Surrogate-model predictions

SrAg₅(0001) (P6/mmm) deposited on WC(11-20) (P-6m2) by ML-estimated r2SCAN+rVV10 => ideal work of separation (W_sep) 2.83 J/m²